Estimates, from a fitted model

ML-estimated band gap [eV]
Pd$_{3}$Tl$_{9}$Ca$_{2}$NCl$_{16}$ = 1.79
La$_{0.06}$CdBi$_{0.94}$ClO$_{2}$ = 3.07
SnV2O7 = 2.81
Be$_{0.9}$Zn$_{0.1}$P$_{2}$ = 1.66
Sn$_{2}$Sb$_{2}$S$_{2}$O$_{3}$ (#166) = 1.54
rhodium orthophosphate (RhPO$_{4}$) = 2.48
Zn0.7Cu0.3Rh2O4 = 1.46
InBa$_{2}$SbO$_{6}$ (#14) = 3.13
Sn2SbO1.9Te0.1Br3 (Cmcm) = 2.16
La1.9Y0.1O3 = 5.43
Eu0.6Pr0.4NbO4 = 4.21
AlN0.98As0.02 = 5.70
Al$_{1.6}$Ga$_{0.4}$Te$_{3}$ = 1.55
CuTaSe$_{3}$ = 0.78
IrCoSmO$_{6}$ = 0.38
Mo3Pb2O8 = 1.36
Zn$_{2}$As$_{2}$H$_{2}$CO$_{7}$ (#15) = 4.67
Ca$_{0.38}$Zn$_{0.62}$Te = 1.80
Bi$_{2}$Mg$_{2}$Er = 0.09
HoFe0.87Cr0.13O3 = 2.03
Ga0.01Al1.99Se3 (Cc) = 3.10
HgAl$_{6}$Ca$_{2}$Se$_{12}$ = 2.92
Ba$_{2}$P$_{2}$Te$_{2}$O$_{11}$ = 4.56
Na0.6Rb0.4F = 10.43
Ti$_{3}$Pr$_{2}$BaO$_{10}$ (#21) = 3.29
Sn$_{2}$AlCsS$_{6}$ = 2.81
Sc$_{0.6}$Cr$_{0.4}$CuO$_{2}$ = 3.32
Cu$_{4}$TaSe$_{4}$ = 1.79
La3LuO6 = 5.21
AlCsH$_{2}$As$_{2}$O$_{8}$ = 5.30
CsCd4Ga5O12 = 2.91
Na$_{0.8}$Cs$_{1.2}$V$_{2}$H$_{2}$O$_{7}$ = 3.06